Predictions of a model fitted to DFT for materials that may not exist (not calculations)

| Compound | Symmetry | Case | Functional | Remark | Result |
|---|---|---|---|---|---|
| H25C16N3O4 | C2/m | - | ML-DFT-HSE06 | - | predicted E_g 4.27 eV |
| Ca4Se3 | Pm-3m | Ca and Se on each other's sites, charge: 0 | ML-DFT-r2SCAN | - | total energy change on exchanging the positions of two nearby atoms 5.94 eV |
| Sc4AlAs3Pb4S16 | C2/m | - | ML-r2SCAN+rVV10 | - | κ_L (avg., isotopically pure, 300 K, r2SCAN-BTE) 0.94 W m⁻¹ K⁻¹ |
| trigonal BaCl18CsTa6 | P-31c, trigonal | - | ML-DFT-HSE06 | - | predicted E_g 0.33 eV |
| amorphous La0.36Zr0.29Si0.23Ta0.12O1.88 | - | - | ML-r2SCAN+rVV10 | a learned potential made the glass | volumetric mass density 5.54 g cm⁻³ |
| monolayer Sb2Te3 on As(0001) | - | - | ML-r2SCAN+rVV10 | - | unrelaxed work of adhesion 0.29 J/m2 |
| I4/mcm RbN3(001) on I-42d CuInSe2(110) | - | - | ML-r2SCAN+rVV10 with HSE06 band edges | - | valence band offset E_v(RbN3) − E_v(CuInSe2) -1.84 eV |
| monoclinic CaF5In | C2/c, monoclinic | Co-on-In substitution (Co_In), at the defect's most favorable μ limit | ML-r2SCAN with HSE06 band edges | further charges may be stable | E_form (E_F at midgap) 0.17 eV |
| cubic Nb | Im-3m, cubic | dilute Cu impurity | ML-DFT-r2SCAN | - | solution enthalpy referenced to the pure solute element 0.46 eV |
| orthorhombic SrBi2Ta2O9(100) on hexagonal BaAgSb(0001) | - | - | ML-r2SCAN+rVV10 | this method failed a lab check | work of separation 0.97 J/m2 |
| triclinic CuRh3Sr | P-1, triclinic | - | ML-DFT-r2SCAN | - | electrical resistivity at 300 K 68 μΩ-cm |
| Be9C3N2 | Cm | - | ML-r2SCAN+rVV10 | - | modulus of rigidity 200 GPa |
| C7H11NO7 | Cm | (010) surface, from the bulk band edges | ML-DFT-HSE06 | - | ionization energy 7.40 eV |
| tetragonal Al16SSe7Si8 | I-4, tetragonal | (101) face, from the bulk band edges | ML-r2SCAN+rVV10 | - | ionization energy 5.27 eV |
| trigonal AlMo4SSe5Te4W | P3221, trigonal | (20-21) face, from the bulk band edges | ML-DFT-r2SCAN | - | ionization energy 5.10 eV |
| rhombohedral Ba3O5Ti | R3c, rhombohedral | - | ML-DFT-r2SCAN | - | high-frequency dielectric constant ε_∞ (r2SCAN) 3.86 |